Machine-learning estimates, not calculations

{"compound": "P63/mmc BaAgP(10-10) on F-43m CdSe(110)", "method": "ML-r²SCAN+rVV10", "work of separation (WoS) [J m⁻²]": 0.72}
{"compound": "P-4m2 HgCdTe2(100) [zincblende (110)] on C2/m HgCdO2(100)", "method": "ML-r²SCAN+rVV10", "work of separation (WoS) [J m⁻²]": 0.71}
{"compound": "film of cubic LaMg (100) on B2 TbMg (111)", "method": "ML-r²SCAN+rVV10", "work of separation (WoS) [J m⁻²]": 1.6}
{"compound": "P-31c Ti6O(10-10) on P63mc AlN(10-10)", "method": "ML-r²SCAN+rVV10", "remark": "this method failed a lab check: work of separation", "work of separation (WoS) [J m⁻²]": 3.07}
{"compound": "film of tetragonal TiGa₃ (101) on zircon-type HfSiO₄ (110)", "method": "ML-r²SCAN+rVV10", "remark": "this method failed a lab check: work of separation", "work of separation (WoS) [J m⁻²]": 1.04}
{"compound": "film of triclinic Bi₄O₇ (010) on rhombohedral KTbS₂ (0001)", "method": "ML-r²SCAN+rVV10", "work of separation (WoS) [J m⁻²]": 0.95}
{"compound": "Pm-3m MgPd(111) on Pm-3m Sc3InN(100)", "method": "ML-r²SCAN+rVV10", "work of separation (WoS) [J m⁻²]": 2.83}
{"compound": "film of cubic CaSe (100) on orthorhombic SrCaGe (001)", "method": "ML-r²SCAN+rVV10", "work of separation (WoS) [J m⁻²]": 0.65}
{"compound": "film of hexagonal ScB₂ (0001) on chalcopyrite AgAlTe₂ (103)", "method": "ML-r²SCAN+rVV10", "remark": "this method failed a lab check: work of separation", "work of separation (WoS) [J m⁻²]": 2.21}
{"compound": "film of cubic SrPd₂ (111) on cubic YPd₃ (111)", "method": "ML-r²SCAN+rVV10", "work of separation (WoS) [J m⁻²]": 2.59}
{"compound": "Fm-3m Pd(110) on P-3m1 La2O3(0001)", "method": "ML-r²SCAN+rVV10", "remark": "this method failed a lab check: work of separation", "work of separation (WoS) [J m⁻²]": 1.35}
{"compound": "film of β-Mo₂N (001) on tetragonal AgGaSe₂ (101)", "method": "ML-r²SCAN+rVV10", "remark": "this method failed a lab check: work of separation", "work of separation (WoS) [J m⁻²]": 1.76}
{"compound": "film of tetragonal Ta₂Si (101) on anti-ThCr2Si2-type Gd₂BiO₂ (001)", "method": "ML-r²SCAN+rVV10", "work of separation (WoS) [J m⁻²]": 2.57}
{"compound": "film of tetragonal MoSi₂ (001) on monoclinic Pt₃Si (10-1)", "method": "ML-r²SCAN+rVV10", "work of separation (WoS) [J m⁻²]": 3.45}
{"compound": "film of cubic YSe (100) on TiSi₂ (021) [Cmcm]", "method": "ML-r²SCAN+rVV10", "work of separation (WoS) [J m⁻²]": 1.71}
{"compound": "film of cubic YB₁₂ (111) on trigonal CaO₂H₂ (0001)", "method": "ML-r²SCAN+rVV10", "remark": "this method failed a lab check: work of separation", "work of separation (WoS) [J m⁻²]": 0.36}
{"compound": "film of loellingite FeAs₂ (010) on rhombohedral SrCN₂ (01-12)", "method": "ML-r²SCAN+rVV10", "work of separation (WoS) [J m⁻²]": 0.35}
{"compound": "film of orthorhombic ThS₂ (011) on orthorhombic Si₂CN₄ (100)", "method": "ML-r²SCAN+rVV10", "work of separation (WoS) [J m⁻²]": 0.98}
{"compound": "Sb (0001)/Y₂Si₂O₇ (110) (thortveitite type)", "method": "ML-r²SCAN+rVV10", "remark": "this method failed a lab check: a work of adhesion's change between two substrates", "interfacial cleavage energy [J m⁻²]": 0.32}
{"compound": "film of α-Ga (001) on cubic YSb (100)", "method": "ML-r²SCAN+rVV10", "work of separation (WoS) [J m⁻²]": 0.96}
{"compound": "Im-3m Fe(110) on F-43m GaP(100)", "method": "ML-r²SCAN+rVV10", "remark": "this method failed a lab check: work of separation", "work of separation (WoS) [J m⁻²]": 2.9}
{"compound": "film of cubic Fe₃O₄ (100) on cubic NaBr (100)", "method": "ML-r²SCAN+rVV10", "remark": "this method failed a lab check: work of separation", "work of separation (WoS) [J m⁻²]": 0.57}
{"compound": "Pnma Cr3C2(100) on Pm-3m SrTiO3(100)", "method": "ML-r²SCAN+rVV10", "remark": "this method failed a lab check: work of separation", "work of separation (WoS) [J m⁻²]": 2.71}
{"compound": "Y (0001)/TiSi₂ (111) (C49 structure)", "method": "ML-r²SCAN+rVV10", "remark": "this method has passed no lab check, and failed one on pairs that react", "interfacial cleavage energy [J m⁻²]": 3.11}
{"compound": "R-3m TlBiS2(10-11) on F-43m ZnS(110)", "method": "ML-r²SCAN+rVV10", "work of separation (WoS) [J m⁻²]": 0.36}
{"compound": "La(001) on Ti-ended PbTiO3(100) (tetragonal perovskite structure)", "method": "ML-r²SCAN+rVV10", "remark": "this method failed a lab check: a work of adhesion's change between two substrates", "interfacial cleavage energy [J m⁻²]": 2.71}
{"compound": "Sc (0001)/MgO (110) (rock salt type)", "method": "ML-r²SCAN+rVV10", "remark": "this method failed a lab check: a work of adhesion's change between two substrates", "interfacial cleavage energy [J m⁻²]": 2.44}
{"compound": "film of orthorhombic Co₂Si (100) on orthorhombic Ba₂ZnBi₂ (010)", "method": "ML-r²SCAN+rVV10", "remark": "this method failed a lab check: work of separation", "work of separation (WoS) [J m⁻²]": 1.72}
{"compound": "P4/mmm SrNb4O6(001) on P4/nmm CaHI(001)", "method": "ML-r²SCAN+rVV10", "remark": "this method failed a lab check: work of separation", "work of separation (WoS) [J m⁻²]": 0.66}
{"compound": "film of orthorhombic CsS (011) on monoclinic HfZrO₄ (10-2) [ferroelectric hafnia (210)]", "method": "ML-r²SCAN+rVV10", "work of separation (WoS) [J m⁻²]": 1.01}
{"compound": "film of hexagonal Pm (0001) on cubic CoAl (110)", "method": "ML-r²SCAN+rVV10", "work of separation (WoS) [J m⁻²]": 3.2}
{"compound": "film of cubic NbC (100) on hexagonal AlN (10-10)", "method": "ML-r²SCAN+rVV10", "remark": "this method failed a lab check: work of separation", "work of separation (WoS) [J m⁻²]": 1.66}